Output of a DFT surrogate for real and hypothetical materials:

With ML-r2SCAN with HSE06 band edges, we obtain for the point defect N_O in AgScW2O8 (P2/c) (remark: further charges may be stable) a (0/+) defect level above the top of the valence band of 0.5 eV.
With ML-r2SCAN+rVV10, we obtain for Pd(001) on NiSi(011) (MnP structure) (remark: this method failed a lab check) an interfacial work of separation of 4.2 J/m².
Calculations on CsNa12LaV4SiO21 (P2) with ML-DFT-HSE06 yield a predicted electronic band gap of 4.3 eV.
With ML-r2SCAN+rVV10, we obtain for Fe(110) on Al-ended V2AlC(0001) (211 MAX structure) (remark: this method failed a lab check) an interfacial work of separation of 4.1 J/m².
Calculations on non-crystalline Si0.45Sr0.4Al0.15O1.52 with ML-DFT-r2SCAN (remark: a learned potential made the glass) yield a predicted electronic gap counting tail states of 4.3 eV.
Calculations on Rb2HfP2 (Ibam) (at 300 K) with ML-r2SCAN+rVV10 yield a κ_lat without phonon-isotope scattering of 1.4 W/(m·K).
Calculations on Y2Zr2O2N2I3F (P-3m1) with ML-r2SCAN+rVV10 yield a predicted electronic band gap of 1.0 eV.
With ML-r2SCAN+rVV10, we obtain for BaSnSeS (P63mc) a hole eff. mass of 0.4 m_e.
With ML-DFT-r2SCAN, we obtain for La2Pt2O7 (Fd-3m) an electronic dielectric constant of 7.0.
Calculations on NaCaSb (Pnma) with ML-r2SCANh yield an electronic dielectric constant of 7.3.
With ML-DD-RSH-CAM, we obtain for Mo on Ge's site in Al4GeO8 (C2/m) (remark: further charges may be stable) a (0/+) defect level above the top of the valence band of 3.8 eV.
Calculations on Cs10O3Cl4 (I4/mmm) with ML-r2SCAN+rVV10 yield a hole eff. mass of 1.5 m_e.
With ML-DFT-r2SCAN, we obtain for Ti8CrIn2Pt9 (P4/mmm) an elastic shear modulus of 73 GPa.
With ML-r2SCAN+rVV10, we obtain for Na2Ce3In3S10 (I-42d) a static dielectric constant κ of 20.
With ML-DFT-r2SCAN, we obtain for CaPbCl4 (101) (P4/mmm) a γ_surf of 0.2 J/m².
With ML-HSE06 + spin-orbit coupling, we obtain for the GaAs/Hg0.625Cd0.375S0.875Se0.125 interface on a (001) Al0.6875Ga0.3125As0.625Sb0.375 substrate (remark: this method failed a lab check) a valence-band offset (first layer minus the second layer) of 0.8 eV.
Calculations on C2/m Ni3Sn4(100) on Pm-3m Ca3PN(110) with ML-r2SCAN+rVV10 with HSE06 band edges (remark: this method failed a lab check) yield an n-SBH of 1.2 eV.
Calculations on PtIn3O6 (Pbam) with ML-r2SCAN+U yield an elastic shear modulus of 63 GPa.
With ML-DFT-r2SCAN, we obtain for the (10-10) surface of Ca4AgOs6Au (P63/m) a workfunction of 2.9 eV.
Calculations on a neutral Te vacancy in Cs3RbTe2O6 (R3m) (Te-rich) with ML-DFT-r2SCAN yield an E_f of 4.4 eV.
With ML-DFT-r2SCAN, we obtain for the (110) surface of Si2BP (I-42d) a γ_surf of 1.8 J/m².
Calculations on LaNi4Ga (Cmmm) with ML-DFT-PBEsol yield a ΔE_f of -0.4 eV per atom.
Calculations on the β-Al0.5In0.25Ga1.25O3/β-Ga0.75Al1.25O3 interface on a (−201) β-Al0.75Ga1.25O3 substrate with an ML model of a dielectric-dependent hybrid + spin-orbit coupling (remark: this method failed a lab check) yield a valence-band offset (first layer minus the second layer) of 0.5 eV.
Calculations on Mg5In4Al2O8(AsO4)4 (C2/m) with ML-r2SCAN+rVV10 yield a ΔE_f of -2.3 eV per atom.
With ML-DFT-r2SCAN, we obtain for TiCu2Al on SiGe(001) a specific interfacial energy of 0.9 J/m².
With ML-HSE06 + spin-orbit coupling, we obtain for the In0.375Ga0.625As0.8125P0.1875/Al0.5625Ga0.4375As0.3125Sb0.6875 interface on a (001) In0.0625Ga0.9375As substrate (remark: this method failed a lab check) a conduction-band offset (second layer minus the first layer) of 0.4 eV.
Calculations on CaZn12 (I4/mmm) with ML-DFT-r2SCAN yield an incompressibility of 83 GPa.
Calculations on Ba2AlO2N (P-1) with ML-DFT-r2SCAN yield a hole eff. mass of 3.1 m_e.
Calculations on non-crystalline Zr0.42Nb0.37Si0.21O2.19 with ML-r2SCAN with HSE06's shift (remark: a learned potential made the glass; this method failed a lab check) yield a predicted optical band gap (Tauc) of 4.5 eV.
Calculations on BaMg7Fe16Sn8O48 (P-1) with ML-r2SCAN+U yield an elastic shear modulus of 74 GPa.
Calculations on Ca2HfZn (010) (Cmce) with ML-DFT-r2SCAN yield a workfunction of 2.7 eV.
Calculations on NbO on BeTe(001) with ML-r2SCAN with HSE06 band edges (remark: this method failed a lab check) yield an n-SBH of 2.2 eV.